Machine-learning estimates, not calculations

| formula | theory | remark | result |
|---|---|---|---|
| Fm-3m Cu(111) on Pna21 MgGeN2(100) | ML-predicted r²SCAN+rVV10 | this method failed a lab check: work of separation | ideal work of separation (W_sep) 1.99 J/m² |
| Pnma LaScO3(100) on Fm-3m LiH(100) | ML-predicted r²SCAN+rVV10 | - | ideal work of separation (W_sep) 0.62 J/m² |
| Gd2Sn2O7 (110)/La2Hf2O7 (110) junction | ML-predicted r²SCAN+rVV10 | - | ideal work of separation (W_sep) 2.82 J/m² |
| MnPt (001)/perovskite CaSnO3 (010) junction | ML-predicted r²SCAN+rVV10 | this method failed a lab check: work of separation | ideal work of separation (W_sep) 2.46 J/m² |
| Y2BiO2 (103)/TiW (111) [bcc (111)] junction | ML-predicted r²SCAN+rVV10 | - | ideal work of separation (W_sep) 2.11 J/m² |
| Ca (111) bonded to OsO2 (110) | ML-predicted r²SCAN+rVV10 | this method has passed no lab check, and failed one on pairs that react | separation work 3.81 J/m² |
| Y2C (10-14)/Pt (110) junction | ML-predicted r²SCAN+rVV10 | - | ideal work of separation (W_sep) 4.46 J/m² |
| hexagonal NbN (10-11)/Zr5Si3 (10-10) junction | ML-predicted r²SCAN+rVV10 | - | ideal work of separation (W_sep) 3.53 J/m² |
| Lu (0001)/Dy (0001) junction | ML-predicted r²SCAN+rVV10 | - | ideal work of separation (W_sep) 2.42 J/m² |
| PdTe2 (0001)/Nb3Au (100) junction | ML-predicted r²SCAN+rVV10 | - | ideal work of separation (W_sep) 2.77 J/m² |
| Pt2Si (101)/AgAlSe2 (110) junction | ML-predicted r²SCAN+rVV10 | this method failed a lab check: work of separation | ideal work of separation (W_sep) 1.27 J/m² |
| Pnnm NiSb2(010) on P21/c Ba2TiO4(10-1) | ML-predicted r²SCAN+rVV10 | this method failed a lab check: work of separation | ideal work of separation (W_sep) 0.77 J/m² |
| LaCuO3 (01-12)/perovskite CaSnO3 (001) junction | ML-predicted r²SCAN+rVV10 | this method failed a lab check: work of separation | ideal work of separation (W_sep) 1.9 J/m² |
| I4/mcm W5Si3(100) on Pna21 BeSiN2(010) | ML-predicted r²SCAN+rVV10 | this method failed a lab check: work of separation | ideal work of separation (W_sep) 2.23 J/m² |
| Cr (110)/Bi3Se4 (0001) junction | ML-predicted r²SCAN+rVV10 | - | ideal work of separation (W_sep) 2.43 J/m² |
| Sr(111) on ZrO2(001) (baddeleyite structure) | ML-predicted r²SCAN+rVV10 | this method failed a lab check: a work of adhesion's change between two substrates | separation work 1.41 J/m² |
| YPd3 (100)/TiTc (100) junction | ML-predicted r²SCAN+rVV10 | - | ideal work of separation (W_sep) 4.17 J/m² |
| P63/mmc Cr2AlC(0001) on P-3m1 CaZn2As2(0001) | ML-predicted r²SCAN+rVV10 | this method failed a lab check: work of separation | ideal work of separation (W_sep) 2.62 J/m² |
| Ir (111) bonded to α-silicon nitride-type Si3N4 (10−10) | ML-predicted r²SCAN+rVV10 | this method failed its lab check | separation work 2.59 J/m² |
| Zr (0001)/AlSb (111)A junction | ML-predicted r²SCAN+rVV10 | this method failed a lab check: work of separation | ideal work of separation (W_sep) 2.44 J/m² |
| CaTi2O4 (001)/Yb (111) junction | ML-predicted r²SCAN+rVV10 | - | ideal work of separation (W_sep) 1.54 J/m² |
| Sc3InN (110)/Ir2Si (001) junction | ML-predicted r²SCAN+rVV10 | - | ideal work of separation (W_sep) 3.7 J/m² |
| Ir (001) bonded to Mg-terminated KMgF3 (001) | ML-predicted r²SCAN+rVV10 | this method failed a lab check: a work of adhesion's change between two substrates | separation work 0.62 J/m² |
| C2/m Nb6C5(110) on R-3m RbHoO2(0001) | ML-predicted r²SCAN+rVV10 | this method failed a lab check: work of separation | ideal work of separation (W_sep) 0.46 J/m² |
| Pb (001) bonded to VC (001) | ML-predicted r²SCAN+rVV10 | this method has passed no lab check, and failed one on pairs that react | separation work 0.87 J/m² |
| SrPd5 (0001)/YScO3 (110) junction | ML-predicted r²SCAN+rVV10 | this method failed a lab check: work of separation | ideal work of separation (W_sep) 1.56 J/m² |
| Sr2Ru3O10 (10-1)/Ca3Ti2O7 (100) junction | ML-predicted r²SCAN+rVV10 | this method failed a lab check: work of separation | ideal work of separation (W_sep) 0.99 J/m² |
| TiSb2 (112)/hexagonal MoS2 (0001) junction | ML-predicted r²SCAN+rVV10 | this method failed a lab check: work of separation | ideal work of separation (W_sep) 0.48 J/m² |
| Ta2Si (112)/PdCu3 (111) junction | ML-predicted r²SCAN+rVV10 | - | ideal work of separation (W_sep) 3.9 J/m² |
| P63/mmc AlTi4N3(0001) on Cmcm YGe(001) | ML-predicted r²SCAN+rVV10 | - | ideal work of separation (W_sep) 2.76 J/m² |
| CaO2 (001)/Si2CN4 (100) junction | ML-predicted r²SCAN+rVV10 | - | ideal work of separation (W_sep) 1.34 J/m² |
| P6/mmm ScB2(10-11) on P42/mnm GeO2(100) | ML-predicted r²SCAN+rVV10 | this method failed a lab check: work of separation | ideal work of separation (W_sep) 2.19 J/m² |